# Estimates from a network trained on simulations for possibly hypothetical materials

ML-r2SCAN run on Zr6PdSi2 (P-62m, No. 189) finished: interband imaginary permittivity ε″ at 1.25 eV = 31
ML-r2SCAN run on Zr8Ti3As2Pd2Rh27 (Pm, No. 6) finished: interband imaginary permittivity ε″ at 1.25 eV = 36
ML-r2SCAN+rVV10 run on Ba2PdCu (R3m) finished: interband imaginary permittivity ε″ at 1.25 eV = 15
ML-r2SCAN run on TiPdGaAl (Pmmm, No. 47) finished: interband imaginary permittivity ε″ at 1.25 eV = 24
ML-r2SCAN run on Co2TmSi (Fm-3m, No. 225) finished: interband imaginary permittivity ε″ at 1.25 eV = 12
ML-r2SCAN run on La6Ni2Pd (Immm) finished: interband imaginary permittivity ε″ at 1.25 eV = 37
ML-r2SCAN run on Ca3Zr2Zn2Ir (Fm-3m) finished: interband imaginary permittivity ε″ at 1.25 eV = 24
ML-r2SCAN run on Hf3Zr27Sc4Ge12Ir2 (R-3, No. 148) finished: interband imaginary permittivity ε″ at 1.25 eV = 30
ML-r2SCAN run on Ba2ScGa6GeO9 (R3m, No. 160) finished: interband imaginary permittivity ε″ at 1.25 eV = 3.1
ML-r2SCAN run on La5Cu4Pt (P4/mmm, No. 123) finished: interband imaginary permittivity ε″ at 1.25 eV = 15
ML-r2SCAN run on Zn3CdAs3Pd5Rh2 (P4/mmm) finished: interband imaginary permittivity ε″ at 1.25 eV = 25
ML-r2SCAN run on RhInPt2 (P4mm, No. 99) finished: interband imaginary permittivity ε″ at 1.25 eV = 39
ML-r2SCAN run on Ca20In3Sb5P2C5 (Cmcm, No. 63) finished: interband imaginary permittivity ε″ at 1.25 eV = 6
ML-r2SCAN run on Y3ZnAg2 (P4/mmm, No. 123) finished: interband imaginary permittivity ε″ at 1.25 eV = 16
ML-r2SCAN run on AgPdNb6 (C2/m, No. 12) finished: interband imaginary permittivity ε″ at 1.25 eV = 50
ML-r2SCAN+rVV10 run on La6Ta2As2P6Se9 (C2/m) finished: interband imaginary permittivity ε″ at 1.25 eV = 4.0
ML-r2SCAN run on Mg2WRh5B2 (P4/mbm, No. 127) finished: interband imaginary permittivity ε″ at 1.25 eV = 23
ML-r2SCAN run on Y2RhRu3 (R-3m, No. 166) finished: interband imaginary permittivity ε″ at 1.25 eV = 58
ML-r2SCAN run on ZnAg2SnBiPd15 (I4mm, No. 107) finished: interband imaginary permittivity ε″ at 1.25 eV = 37
ML-r2SCAN run on VCo5 (Cmmm, No. 65) finished: interband imaginary permittivity ε″ at 1.25 eV = 46
ML-r2SCAN run on L12 Hf3Al finished: interband imaginary permittivity ε″ at 1.25 eV = 40
ML-r2SCAN run on ScHfCoCu (F-43m, No. 216) finished: interband imaginary permittivity ε″ at 1.25 eV = 17
ML-r2SCAN run on Zr2AgZn3 (R-3m) finished: interband imaginary permittivity ε″ at 1.25 eV = 29
ML-r2SCAN run on Pu3Ni6BiPRu3 (P31m, No. 157) finished: interband imaginary permittivity ε″ at 1.25 eV = 39
ML-r2SCAN run on TeCo3 (Pm-3m, No. 221) finished: interband imaginary permittivity ε″ at 1.25 eV = 29
ML-r2SCAN+rVV10 run on Ba4Rh2PdZn (Cmmm) finished: interband imaginary permittivity ε″ at 1.25 eV = 18
ML-r2SCAN run on Cu7S4 (P1, No. 1) finished: interband imaginary permittivity ε″ at 1.25 eV = 3.4
ML-r2SCAN run on LaPdCuZr2 (I-4m2) finished: interband imaginary permittivity ε″ at 1.25 eV = 31
ML-r2SCAN run on La3Si2 (C2/c, No. 15) finished: interband imaginary permittivity ε″ at 1.25 eV = 25
ML-r2SCAN run on SrZn11Al (C2/m, No. 12) finished: interband imaginary permittivity ε″ at 1.25 eV = 59
ML-r2SCAN+rVV10 run on Nd2ThAs3 (Immm) finished: interband imaginary permittivity ε″ at 1.25 eV = 2.0
ML-r2SCAN run on NbZnGaPt9 (I4/mmm, No. 139) finished: interband imaginary permittivity ε″ at 1.25 eV = 39